Estimates only: a machine-learned model predicted what each named method would give, and no value below is a calculation or measurement. Some random noise has been added.

The ML-predicted r2SCAN+rVV10 prediction for the work of separation of Sb(0001) on LaOBr(001) with Mn impurities at 2.9e14 cm⁻² between them (remark: this method failed a lab check: a work of adhesion's change between two substrates) is about 0.31 J/m^2.
The ML-predicted DFT-r2SCAN functional places the dopant segregation energy (best interface site relative to the semiconductor interior, negative if the interface is preferred) for Sn on a host lattice site at the interface of Si(001) with an overlayer of Ga (remark: an idealized interface) at -0.2 eV.
With ML-predicted r2SCAN+rVV10, the relaxed interfacial work of separation for Cr(110) on Y2SiO5(001) with F at a coverage of 0.58 ML where the two meet (remark: this method failed a lab check: a work of adhesion's change between two substrates) is 1.2 J/m^2.
Result for a film of Sn(100) on PdCoO2(01-12) with 7.7e14 F atoms per square centimetre at the interface (remark: not checked against measurements), ML-predicted DFT-r2SCAN level, relaxed work of separation (impurity left on the energetically preferred surface): 0.8 J/m^2.
Within the ML-predicted DFT-HSE06 approximation, the complex binding energy (neutral defects, positive means attraction) for Zr on Mg's site next to interstitial Pd in MgO (Fm-3m) takes the value about 2.1 eV.
Based on ML-predicted DFT-HSE06, the binding energy of the complex (positive means attraction) for neutral pair from neutral constituents for a pair made of hafnium substituting for molybdenum and oxygen substituting for sulfur in molybdenite (MoS₂) (P6₃/mmc) is estimated at 0.43 eV.
Property: segregation energy (negative when the best interface site is more stable than a site inside the semiconductor); system: the Er5Si3 (Mn5Si3 type)/Si(001) heterointerface hosting the C interstitial (remark: an idealized interface); ML-predicted DFT-r2SCAN value: about -2.6 eV.
Density functional theory with ML-predicted DFT-r2SCAN puts the segregation energy (best interface site versus semiconductor bulk, negative values favour pile-up) for In on the Si sublattice located at the Si(001)/CuTe boundary (remark: an idealized interface) at -1.7 eV.
System: Be on Zn's site next to interstitial Sc in ZnTe (F-43m); functional: ML-predicted DFT-HSE06; binding energy (positive if they attract) (between neutral defects): about 0.6 eV.
What does ML-predicted DFT-HSE06 give for the complex binding energy (neutral pair from neutral constituents, positive if bound) of P on Si's site next to Re on Si's site in zinc-blende SiGe (F-43m, an ordered alloy)? 1.7 eV.
In the ML-predicted DFT-HSE06 description of a H–Pt defect pair (H_i–Pt_Ge) in zinc blende SiGe (an ordered alloy), the binding energy E_b (neutral defects, isolated defects minus complex) is 2.08 eV.
